crystal; space group; system; method; remark; result
tetragonal Zn2Ru5B4; I4/mmm; (1 0 1) surface; ML-r²SCAN; -; surface energy 2.3 J/m2
BL HfSiTe; -; -; ML-r²SCAN+rVV10; this method failed a lab check; work of separation 0.44 J/m²
LaRuOsSi2; I-4m2; -; ML-r²SCAN, quasi-harmonic to first order; -; mean linear thermal expansion at 300 K by r2SCAN 7 10⁻⁶/K
Cu2MoS4; P-42m; I on S's site; ML-HSE; further charges may be stable; transition level above valence band (+1/0) 1.0 eV